Calculated results with some random noise added

The (Ge<sub>La</sub> + Zr<sub>La</sub>) complex in hexagonal La<sub>2</sub>O<sub>3</sub> was studied in approximate DFT-HSE06 (remark: Ge_La–Zr_La(0) has rearranged away from the named sites; the host may rearrange around Ge_La–Zr_La(0)), where its (2+/0) defect level above the top of the valence band equals 3.23 eV.
Au diffusing interstitially in fluorite-type CaF<sub>2</sub> (singly positive) was studied in approximate DFT-HSE06, where its 3D migration barrier equals 1.34 eV.
Within approximate DFT-HSE06, the point defect W<sub>Zr</sub> in m-ZrO<sub>2</sub> is found to have a (+/0) defect level above the top of the valence band of 2.91 eV.
Within approximate DFT-HSE06, N on Si's site next to a vacancy of Si in diamond cubic Si [Fd-3m] (remark: the host may rearrange around v_Si(-2)) is found to have an E<sub>b</sub> (positive if bound) for E<sub>F</sub> at the CBM of 2.17 eV.